# Neural-network predictions (not first-principles results)

With ML-r²SCAN+rVV10, we obtain for amorphous Hf29Sb25Se46 (remark: a learned potential made the glass) a Young's modulus of elasticity of 46.1 GPa.
With ML-DFT-r2SCAN, we obtain for the (0001) surface plane of vanadium platinum carbide V2Pt2C (space group No. 164) a work function Φ of 4.58 eV.
With ML-HSE06+SOC, we obtain for MgS/Hg0.125Zn0.125Mg0.75S0.6875Se0.3125 on AlP(001) (remark: this method failed a lab check) a conduction-band offset (second layer minus the first layer) of -0.68 eV.
With ML-DFT-r2SCAN, we obtain for Sc6CO7 (space group No. 149) a K_0 of 168 GPa.
With ML-DFT-r2SCAN, we obtain for Mg5SiN6 (space group No. 5) a K_0 of 137 GPa.
Calculations on C15H22N2 (space group P21) with ML-DFT-r2SCAN yield a high-frequency dielectric constant ε_∞ (r2SCAN) of 2.61.
Calculations on the (001) surface plane of copper chromium oxide CuCrO4 (space group No. 2) (from the bulk band edges) with ML-DFT-HSE06 yield an IP of 8.94 eV.
With ML-r²SCAN+U, we obtain for the neutral V_Be defect in barium neodymium beryllium oxide BaNdBe2O5 (space group No. 129) (μ_Be at the Be-rich limit) a formation energy of 6.79 eV.
Calculations on the Y-Co-Zn-Sn compound Y2Co3ZnSn4 (space group No. 115) with ML-DFT-r2SCAN yield a K_0 of 88 GPa.
Calculations on Si–B–C glass (7 at.% Si, 5 at.% B and 88 at.% C, 3.424 g/cm3) with ML-r²SCAN+rVV10 (remark: a learned potential made the glass) yield a formation energy of 0.57 eV per atom.
Calculations on AlP0.3125Sb0.6875/In0.5Al0.5P on Ge(001) with ML-HSE06+SOC (remark: this method failed a lab check) yield a valence-band offset (first layer minus the second layer) of 1.12 eV.
With ML-r²SCAN+rVV10 with HSE06 band edges, we obtain for SrCaSn (001) on a CaO (100) substrate, fit 2 a valence-band offset (film minus the substrate) of 3.78 eV.